These calculated values have been blurred a little, so none is exact

4H-SiC, Ni interstitial, q = 0 / approximate r2SCAN / migration enthalpy (within the (0 0 1) plane): 1.79 eV